interface of La0.5Y0.5ScO3 with SrTiO3 grown on AgNbO3(001) by an ML model of a dielectric-dependent hybrid+SOC (remark: this method failed a lab check) => valence band offset of the first layer with respect to the second layer -0.26 eV
interface of β-Al1.25In0.5Ga0.25O3 with β-Al0.75Ga1.25O3 grown on β-Ga2O3(010) by an ML model of a dielectric-dependent hybrid+SOC (remark: this method failed a lab check) => valence band offset of the first layer with respect to the second layer -0.18 eV
interface of La0.5Y0.5Al0.25Sc0.75O3 with SrGeO3 grown on SrTiO3(001) by an ML model of a dielectric-dependent hybrid+SOC (remark: this method failed a lab check) => valence band offset of the first layer with respect to the second layer 0.00 eV
LaAl0.75Sc0.25O3/KTa0.5Sb0.5O3 on YLuO3(001) by an ML model of a dielectric-dependent hybrid+SOC (remark: this method failed a lab check) => valence band offset of the first layer with respect to the second layer 0.36 eV
interface of KTaO3 with PbHfO3 grown on Ba0.5Pb0.5TiO3(001) by an ML model of a dielectric-dependent hybrid+SOC (remark: this method failed a lab check) => valence band offset of the first layer with respect to the second layer -0.94 eV
interface of Y0.5Bi0.5GaO3 with K0.5Ag0.5Ta0.75Sb0.25O3 grown on SrTiO3(001) by an ML model of a dielectric-dependent hybrid+SOC (remark: this method failed a lab check) => valence band offset of the first layer with respect to the second layer 0.87 eV
interface of PbZrO3 with NaNb0.5Sb0.5O3 grown on K0.5Ag0.5Nb0.75Sb0.25O3(001) by an ML model of a dielectric-dependent hybrid+SOC (remark: this method failed a lab check) => valence band offset of the first layer with respect to the second layer 1.22 eV
interface of PbHf0.25Sn0.75O3 with La0.5Bi0.5ScO3 grown on CaTiO3(001) by an ML model of a dielectric-dependent hybrid+SOC (remark: this method failed a lab check) => valence band offset of the first layer with respect to the second layer -0.28 eV
BaSn0.5Ti0.5O3/PbTiO3 on K0.5Ag0.5Ta0.75Sb0.25O3(001) by an ML model of a dielectric-dependent hybrid+SOC (remark: this method failed a lab check) => valence band offset of the first layer with respect to the second layer -1.37 eV
interface of β-Al0.75Ga1.25O3 with β-In0.25Ga1.75O3 grown on β-AlGaO3(001) by an ML model of a dielectric-dependent hybrid+SOC (remark: this method failed a lab check) => valence band offset of the first layer with respect to the second layer -0.13 eV
interface of BiAl0.5Sc0.5O3 with PbZrO3 grown on LaLuO3(001) by an ML model of a dielectric-dependent hybrid+SOC (remark: this method failed a lab check) => valence band offset of the first layer with respect to the second layer -0.20 eV
interface of KTa0.75Nb0.25O3 with Ca0.5Pb0.5HfO3 grown on CaSnO3(001) by an ML model of a dielectric-dependent hybrid+SOC (remark: this method failed a lab check) => valence band offset of the first layer with respect to the second layer -1.22 eV
interface of Ca0.5Pb0.5ZrO3 with SrZrO3 grown on PrScO3(001) by an ML model of a dielectric-dependent hybrid+SOC (remark: this method failed a lab check) => valence band offset of the first layer with respect to the second layer 1.55 eV
SrTiO3/K0.5Na0.5SbO3 on LaAl0.25In0.75O3(001) by an ML model of a dielectric-dependent hybrid+SOC (remark: this method failed a lab check) => valence band offset of the first layer with respect to the second layer 0.69 eV
La0.5Bi0.5Al0.75Sc0.25O3/YGaO3 on SrGeO3(001) by an ML model of a dielectric-dependent hybrid+SOC (remark: this method failed a lab check) => valence band offset of the first layer with respect to the second layer 0.67 eV
interface of KTaO3 with SrZr0.25Sn0.75O3 grown on La0.5Y0.5ScO3(001) by an ML model of a dielectric-dependent hybrid+SOC (remark: this method failed a lab check) => valence band offset of the first layer with respect to the second layer 0.50 eV
interface of β-Al0.5In0.5GaO3 with β-Ga2O3 grown on β-Al1.25In0.25Ga0.5O3(−201) by an ML model of a dielectric-dependent hybrid+SOC (remark: this method failed a lab check) => valence band offset of the first layer with respect to the second layer 0.45 eV
interface of KTa0.5Nb0.5O3 with K0.5Ag0.5Ta0.5Nb0.5O3 grown on BaSn0.25Ti0.75O3(001) by an ML model of a dielectric-dependent hybrid+SOC (remark: this method failed a lab check) => valence band offset of the first layer with respect to the second layer -0.24 eV
CaSnO3/Ba0.5Sr0.5ZrO3 on SrSnO3(001) by an ML model of a dielectric-dependent hybrid+SOC (remark: this method failed a lab check) => valence band offset of the first layer with respect to the second layer -0.24 eV
interface of β-AlScO3 with β-Al1.25Ga0.75O3 grown on β-Al0.5Ga1.5O3(001) by an ML model of a dielectric-dependent hybrid+SOC (remark: this method failed a lab check) => valence band offset of the first layer with respect to the second layer 0.12 eV
interface of Ca0.5Pb0.5Zr0.5Sn0.5O3 with BiInO3 grown on LSAT(001) by an ML model of a dielectric-dependent hybrid+SOC (remark: this method failed a lab check) => valence band offset of the first layer with respect to the second layer 0.06 eV
interface of β-Al1.5In0.25Ga0.25O3 with β-AlGaO3 grown on β-Al0.75In0.25GaO3(010) by an ML model of a dielectric-dependent hybrid+SOC (remark: this method failed a lab check) => valence band offset of the first layer with respect to the second layer -0.20 eV
NaSbO3/YAlO3 on LSAT(001) by an ML model of a dielectric-dependent hybrid+SOC (remark: this method failed a lab check) => valence band offset of the first layer with respect to the second layer -0.63 eV
interface of K0.5Na0.5NbO3 with Ba0.5Sr0.5HfO3 grown on Sr0.5Pb0.5TiO3(001) by an ML model of a dielectric-dependent hybrid+SOC (remark: this method failed a lab check) => valence band offset of the first layer with respect to the second layer 0.30 eV
interface of Ba0.5Pb0.5Hf0.75Ti0.25O3 with SrTiO3 grown on BaTiO3(001) by an ML model of a dielectric-dependent hybrid+SOC (remark: this method failed a lab check) => valence band offset of the first layer with respect to the second layer 0.35 eV
interface of Sr0.5Ca0.5Zr0.75Ti0.25O3 with K0.5Na0.5TaO3 grown on K0.5Ag0.5NbO3(001) by an ML model of a dielectric-dependent hybrid+SOC (remark: this method failed a lab check) => valence band offset of the first layer with respect to the second layer -0.17 eV
interface of SrSnO3 with Sr0.5Pb0.5Hf0.75Sn0.25O3 grown on Y0.5Bi0.5ScO3(001) by an ML model of a dielectric-dependent hybrid+SOC (remark: this method failed a lab check) => valence band offset of the first layer with respect to the second layer -1.41 eV
β-Al1.25Ga0.75O3/β-Al0.25In0.5Ga1.25O3 on β-AlIn0.25Ga0.75O3(010) by an ML model of a dielectric-dependent hybrid+SOC (remark: this method failed a lab check) => valence band offset of the first layer with respect to the second layer -0.24 eV
interface of β-Al0.5Ga1.5O3 with β-In0.5Ga1.5O3 grown on β-Ga2O3(001) by an ML model of a dielectric-dependent hybrid+SOC (remark: this method failed a lab check) => valence band offset of the first layer with respect to the second layer -0.10 eV
interface of β-Al0.75In0.25GaO3 with β-Al1.5In0.5O3 grown on β-Al0.25Ga1.75O3(−201) by an ML model of a dielectric-dependent hybrid+SOC (remark: this method failed a lab check) => valence band offset of the first layer with respect to the second layer 0.09 eV
interface of β-Al1.25Ga0.75O3 with β-Al1.5In0.5O3 grown on β-Al0.5Ga1.5O3(001) by an ML model of a dielectric-dependent hybrid+SOC (remark: this method failed a lab check) => valence band offset of the first layer with respect to the second layer -0.02 eV
interface of NaNbO3 with AgTaO3 grown on LaAlO3(001) by an ML model of a dielectric-dependent hybrid+SOC (remark: this method failed a lab check) => valence band offset of the first layer with respect to the second layer -0.99 eV